## amorphous In34Ge32Se34
ML-r2SCAN+rVV10 results
remark: a learned potential made the glass
density: 5.64 g/cm³

## amorphous hafnium calcium oxide (Ca/(Hf+Ca) = 0.23)
ML-r2SCAN+rVV10 results
remark: a learned potential made the glass
density: 8.11 g/cm³

## a-Ge–Te–Se (56 at.% Ge, 18 at.% Te and 26 at.% Se)
ML-r2SCAN+rVV10 results
remark: a learned potential made the glass
density: 5.13 g/cm³

## amorphous Te70In23Pb7 oxide
ML-r2SCAN+rVV10 results
remark: a learned potential made the glass
density: 5.91 g/cm³

## amorphous silicon phosphorus zirconium oxide (P/(Si+P+Zr) = 0.16, Zr/(Si+P+Zr) = 0.09)
ML-r2SCAN+rVV10 results
remark: a learned potential made the glass
density: 2.48 g/cm³

## amorphous Ge61Ti28Bi11 oxide
ML-r2SCAN+rVV10 results
remark: a learned potential made the glass
density: 4.36 g/cm³

## a-Ca–In–P–N (8 at.% Ca, 7 at.% In, 26 at.% P and 59 at.% N)
ML-r²SCAN results
remark: a learned potential made the glass
density: 3.87 g/cm³

## amorphous niobium yttrium tantalum oxide (Y/(Nb+Y+Ta) = 0.31, Ta/(Nb+Y+Ta) = 0.16)
ML-r2SCAN+rVV10 results
remark: a learned potential made the glass
density: 5.39 g/cm³

## amorphous B59W41 oxynitride with 41% N
ML-r2SCAN+rVV10 results
remark: a learned potential made the glass
density: 5.23 g/cm³

## amorphous Mo68Sn32 oxide
ML-r2SCAN+rVV10 results
remark: a learned potential made the glass
density: 5.17 g/cm³

## amorphous Ca34Ge29Si19Al18 oxide
ML-r2SCAN+rVV10 results
remark: a learned potential made the glass
density: 3.35 g/cm³

## amorphous La60Zr17Hf13Al10 oxynitride with 46% N
ML-r2SCAN+rVV10 results
remark: a learned potential made the glass
density: 6.29 g/cm³

## a-W–Sb–Te–S (21 at.% W, 4 at.% Sb, 44 at.% Te and 31 at.% S)
ML-r2SCAN+rVV10 results
remark: a learned potential made the glass
density: 5.96 g/cm³

## amorphous Ge33Sb33As14Te20
ML-r2SCAN+rVV10 results
remark: a learned potential made the glass
density: 5.67 g/cm³

## Co–Zr–B amorphous alloy (69 at.% Co, 8 at.% Zr and 23 at.% B)
ML-r²SCAN results
remark: a learned potential made the glass
density: 8.06 g/cm³

## a-Ge–Te–Se (9 at.% Ge, 22 at.% Te and 69 at.% Se)
ML-r2SCAN+rVV10 results
remark: a learned potential made the glass
density: 4.62 g/cm³

## amorphous aluminum niobium phosphorus oxide (Nb/(Al+Nb+P) = 0.29, P/(Al+Nb+P) = 0.15)
ML-r2SCAN+rVV10 results
remark: a learned potential made the glass
density: 3.52 g/cm³

## amorphous Hf73Ta27 oxide
ML-r2SCAN+rVV10 results
remark: a learned potential made the glass
density: 9.07 g/cm³

## amorphous Ge34Se39Te27
ML-r2SCAN+rVV10 results
remark: a learned potential made the glass
density: 4.74 g/cm³

## a-Fe–Si–P (54 at.% Fe, 12 at.% Si and 34 at.% P)
ML-r²SCAN results
remark: a learned potential made the glass
density: 6.10 g/cm³

## a-BSiON (20.8 at.% B, 17 at.% Si, 55.9 at.% O and 6.2 at.% N)
ML-r2SCAN+rVV10 results
remark: a learned potential made the glass
density: 2.06 g/cm³

## amorphous W63Co29Al8
ML-r²SCAN results
remark: a learned potential made the glass
density: 15.61 g/cm³

## a-Sn–As–Te–Se (6 at.% Sn, 48 at.% As, 13 at.% Te and 33 at.% Se)
ML-r2SCAN+rVV10 results
remark: a learned potential made the glass
density: 4.87 g/cm³

## amorphous magnesium tin oxide (Sn/(Mg+Sn) = 0.33)
ML-r2SCAN+rVV10 results
remark: a learned potential made the glass
density: 4.64 g/cm³

## Fe–W–P amorphous alloy (79 at.% Fe, 4 at.% W and 17 at.% P)
ML-r²SCAN results
remark: a learned potential made the glass
density: 7.84 g/cm³

## amorphous Zn43Ti37Pb20 oxide
ML-r2SCAN+rVV10 results
remark: a learned potential made the glass
density: 5.82 g/cm³

## amorphous Ge16Si55As29
ML-r2SCAN+rVV10 results
remark: a learned potential made the glass
density: 4.04 g/cm³

## a-Ge–Sb–Se (24 at.% Ge, 52 at.% Sb and 24 at.% Se)
ML-r2SCAN+rVV10 results
remark: a learned potential made the glass
density: 5.62 g/cm³

## amorphous Ta62Al32Ba6 oxynitride with 45% N
ML-r2SCAN+rVV10 results
remark: a learned potential made the glass
density: 7.37 g/cm³

## a-Si–Te–S (23 at.% Si, 49 at.% Te and 28 at.% S)
ML-r2SCAN+rVV10 results
remark: a learned potential made the glass
density: 3.85 g/cm³

## amorphous Zr80Cu20 oxide
ML-r2SCAN+rVV10 results
remark: a learned potential made the glass
density: 5.57 g/cm³

## amorphous Ge44S28Te28
ML-r2SCAN+rVV10 results
remark: a learned potential made the glass
density: 4.53 g/cm³